Machine-learning estimates, not calculations

estimated r²SCAN+rVV10 run on CuAu(101) on a MoO2(010) substrate (remark: this method has passed no lab check, and failed one on pairs that react) finished: ideal work of separation = 0.85 J/m2
estimated r²SCAN+rVV10 run on Fe3O4(111) on a hexagonal Si3N4(10-10) substrate (remark: this method failed a lab check: work of separation) finished: ideal work of separation = 2.92 J/m2